Estimates, from a fitted model

For each compound: ML-estimated bandgap [electronvolts]; ML-estimated heat of formation [eV per atom]
Mg2SmAlS5, 3.4, -1.81
RbLiTiO3, 4.2, -2.77
KCl0.34I0.66, 6.3, -1.88
EuGdKO0.03S2.97, 2.2, -2.22
Zn0.92Cd0.08O, 3.0, -1.75
Mo0.39W0.61S2, 2.0, -0.93
Bi0.67Sb1.33Se2.73S0.27 (Pnma), 1.0, -0.26
In2Na2S6Zr, 2.4, -1.25
Fe0.1445Sn0.0255ZrSe2, 0.54, -1.42
NdLiO2, 5.1, -3.11
Cs0.98K0.02F, 9.8, -2.87
Nb3GeTe6, 0.11, -0.56
Na2RbInCl6, 4.5, -1.87
Ga1.5In0.5S3, 3.0, -0.94
In2As0.04Fe0.96S4 (Fd-3m), 1.5, -0.68
K2Ge(AsS3)2, 2.1, -0.68
FeTe0.91S0.09, 0.52, -0.17
ZnInSbTe, 1.0, -0.34
S0.1Se0.9Zn, 2.7, -0.88
Na2Te3Ir3O16, 1.1, -1.15
Cs2MgGe2Se6, 2.2, -0.95
Tl6TeI4 (P4/mnc), 1.8, -0.53
TmAgS2, 2.5, -1.52
Sr4Mg2Si2Ge, 0.63, -0.50